Machine-learning estimates for real and hypothetical materials (not calculations)

With ML-DFT (r2SCAN), we obtain for ZnAuLa (101) in Pnma a surface energy of 0.89 J/m2.

With ML-r2SCAN+rVV10 with HSE06 band edges, we obtain for a Cd (0001) coating on Zr-terminated orthorhombic perovskite-type CaZrO3 (010) an electron barrier of 2.02 eV.

Calculations on VKB2O6 in Cmc21 with ML-hybrid DFT (HSE06) yield an electronic permittivity of 2.85.

With ML-r2SCAN+rVV10 with HSE06 band edges, we obtain for the Ni2Si (101) [Pnma]/BeO (0001)A [P63mc] interface (remark: this method failed a lab check) an electron barrier of 5.08 eV.

With ML-r2SCAN and r2SCAN+rVV10, we obtain for niobium oxide dichloride in C2 an electronic permittivity of 4.93.

With ML-DFT (r2SCAN), we obtain for melt-quenched amorphous Hf61Ba21B18 (remark: a learned potential made the glass) a formation energy of 0.02 eV/atom.

Calculations on the Ru (0001) [P63/mmc]/CdCl2 (0001) [R-3m] interface with ML-r2SCAN+rVV10 with HSE06 band edges (remark: this method failed a lab check) yield an electron barrier of 0.41 eV.

Calculations on glassy SnO2-In2O3-GeO2-SiO2 (molar ratio 38.6:17:28.1:16.4) with ML-DFT (r2SCAN) (remark: a learned potential made the glass) yield a static dielectric constant of 11.8.

Calculations on W9Ge in P21/m with ML-DFT (PBEsol) yield a formation energy of 0.05 eV/atom.

Calculations on K2SBr4 in I4/mmm with ML-r2SCAN+rVV10 yield a hole mass of 6.5 m_e.

Calculations on glassy SiO2-HfO2-Al2O3 (molar ratio 54.1:35.4:10.5) with ML-r2SCAN+rVV10 (remark: a learned potential made the glass) yield a Young's modulus of 91 GPa.

With ML-DFT (r2SCAN), we obtain for Zr3Sc13 in Amm2 a shear modulus of 36.1 GPa.

With ML-r2SCAN+rVV10, we obtain for the (111) surface of LiMg2InSe4 in Cm a surface energy of 0.58 J/m2.

With ML-hybrid DFT (HSE06), we obtain for cobalt(II) oxide (001) in C2221 (from the bulk band edges) an ionization energy of 5.93 eV.

Calculations on BaBe4Se3O14 in R3c with ML-DD-r2SCANH with spin-orbit coupling yield a predicted band gap of 8.21 eV.

With ML-r2SCAN with HSE06 band edges, we obtain for a substitutional Sn impurity at the In site in AgInLa3SbS8 in P-1 (remark: further charges may be stable) a transition level above valence band (0/-1) of 1.32 eV.